Predictions of a model fitted to DFT for real and hypothetical materials (not first-principles results).

compound & space group & case & theory & remark & result \\
\hline
Ca$_3$GaMo$_{12}$N$_{18}$ & Cmc2$_1$, orthorhombic & - & ML-DFT-PBEsol & - & bulk modulus 250 GPa \\
O$_5$Ti$_{10}$V$_2$Zr$_3$ & Cmmm, orthorhombic & - & ML-r2SCAN+rVV10 & - & formation energy -1.6 eV/atom \\
copper tantalum selenide & P$\bar{4}$3m, cubic & neutral Cu monovacancy, Cu-rich limit & ML-DFT-r2SCAN & - & formation energy 1.0 eV \\
LaGa$_{0.75}$Sc$_{0.25}$O$_3$–K$_{0.5}$Ag$_{0.5}$TaO$_3$ heterointerface (substrate: SrTiO$_3$(001)) & - & - & an ML model of a dielectric-dependent hybrid + spin-orbit coupling & this method failed a lab check & electron barrier from the first layer into the second -2.7 eV \\
YAg on top of ZnSe(001) & - & - & ML-DFT-r2SCAN & - & interface energy -1.7 J/m² \\
F$_2$O$_2$Sr$_2$ & C2/m, monoclinic & - & ML-DFT-r2SCAN & without LO-TO splitting & highest zone-center phonon frequency 878 cm-1 \\
HPd$_2$Pt$_3$Ta & P$\bar{6}$m2, hexagonal & H_Pt + Pt_H antisite pair, charge: 0 & ML-DFT-r2SCAN & - & energy to exchange two nearby atoms 1.4 eV \\
amorphous Si0.8P0.2S2.1 on GaN & - & - & ML-r2SCAN with hybrid band edges & a learned potential made the glass; this method failed a lab check & electron barrier 2.4 eV \\
amorphous Fe29B35Co36 & - & - & ML-DFT-r2SCAN & a learned potential made the glass & formation energy 0.0 eV/atom \\
Ag$_2$S$_6$UY$_2$ & C2/m, monoclinic & - & ML-DFT-r2SCAN & - & bulk modulus 42 GPa \\
K0.5Na0.5TaO3/BiAlO3 on BaSnO3(001) & - & - & an ML model of a dielectric-dependent hybrid + spin-orbit coupling & this method failed a lab check & electron barrier from the first layer into the second -0.6 eV \\
AlFe$_3$Sb$_3$Ti$_3$ & Imm2, orthorhombic & temperature: 300 & ML-DFT-r2SCAN & - & mean lattice thermal conductivity with one isotope of each element at 300 K by the Boltzmann equation in r2SCAN 15 W/(m K) \\
CuS$_4$Ta$_2$ & Pmc2$_1$, orthorhombic & - & ML-r2SCAN+D4 & - & estimated band gap 0.0 eV \\
Al$_{0.49}$Sr$_{0.43}$Sc$_{0.08}$O$_{1.285}$ glass & - & - & ML-r2SCAN+rVV10 & a learned potential made the glass & formation energy -3.3 eV/atom \\
Ca(111) coating on α-silicon nitride-structured Si$_3$N$_4$(0001) & - & - & ML-r2SCAN+rVV10 & this method failed a lab check & work of separation 2.3 J/m² \\
amorphous Si68Co32 oxynitride with 46% N & - & - & ML-r2SCAN with HSE06's shift & a learned potential made the glass; this method failed a lab check & estimated Tauc gap 3.9 eV \\